# Estimates from a network trained on simulations for real and hypothetical materials (not calculations)

compound & space group & case & theory & result \\
\hline
HoCo₄Ag & #216 & - & ML-DFT (r2SCAN) & ε″ (interband, 3 eV) 11.5 \\
Cu₃Ni₈Ag₂Ir₁₆Pt₄ & #12 & - & ML-DFT (r2SCAN) & DOS(EF) 0.84 per eV per atom \\
Mn3ZnC & Pm-3m & neutral C vacancy, C-rich & ML-DFT (r2SCAN) & formation energy of the unrelaxed defect 1.07 eV \\
Sr₄Pt₃O₉ & #1 & - & ML-r2SCAN shifted to the HSE06 gap & α at 589 nm (direct transitions only) 0.0 per μm \\
Sr₄In₁₁NbO₁₆ & #1 & - & ML-DFT (r2SCAN) & estimated smallest valence-to-conduction band separation at the same k-point 0.80 eV \\
SrAuCu4 & Cmcm & - & ML-DFT (r2SCAN) & reflectivity (650 nm) 68.3 % \\
SrAl₂Si₂O₈ & #2 & - & ML-r2SCAN + spin-orbit coupling & r2SCAN band gap with spin-orbit coupling 5.52 eV \\
NaNbOBr₄ & #5 & - & ML-r2SCAN+rVV10 & vibrational Helmholtz free energy at 600 K -181 meV/atom \\
LiNb₂TlO₆ & #221 & - & ML-r2SCAN shifted to the HSE06 gap & refractive index n (λ = 589 nm) 2.67 \\
MnPt₃Pd & #1 & - & ML-DFT (r2SCAN) & modulus of the electron spin polarization P(EF) 0.3 % \\
Ca2Sb2O7 & P21 & (10-1) surface, from the bulk band edges & ML-hybrid DFT (HSE06) & electron affinity 3.87 eV \\
Ba₃LaTe₄ & #65 & - & ML-r2SCAN+rVV10 & P-wave velocity VP 3.48 km s⁻¹ \\
Pt₃Ru & #182 & - & ML-DFT (r2SCAN) & ε″ (interband, 1.25 eV) 55.4 \\
LaPt₂ & #191 & - & ML-DFT (r2SCAN) & lowest bare plasma energy over all polarisations 2.91 eV \\
Sr2Nb3Cr3Si2 & I4mm & - & ML-DFT (r2SCAN) & optical dielectric constant (imaginary part, 633 nm) 20.4 \\
MnGaWO₆ & #102 & - & ML-r2SCAN+U and HSE06 & largest longitudinal piezoelectric charge coefficient 1.5 pC/N \\
Ba21Zr3Ag7Pb21Au4 & Cmmm & - & ML-DFT (r2SCAN) & modulus of elasticity 43.7 GPa \\
Na5KI6 & C2/m & - & ML-r2SCAN+rVV10 & me*[001] 0.29 m_e \\
BaCuIn & #187 & - & ML-DFT (r2SCAN) & fraction of incident sunlight absorbed by an opaque specimen 39.3 % \\
BaLaO₂ & #12 & - & ML-DFT (r2SCAN) & ε″ (interband, 1.25 eV) 4.23 \\
Sc7Ni2Ga & Pmmn & - & ML-DFT (r2SCAN) & optical dielectric constant (imaginary part, 633 nm) 18.9 \\
Ti(0001)/TiN(001) interface & - & - & ML-r2SCAN+rVV10 & interfacial spacing d 1.79 Å \\
Ba₅Ag₄In & #123 & - & ML-DFT (r2SCAN) & modulus of elasticity 31.7 GPa \\
BaCu₂Ag₃ & #191 & - & ML-DFT (r2SCAN) & modulus of elasticity 60 GPa \\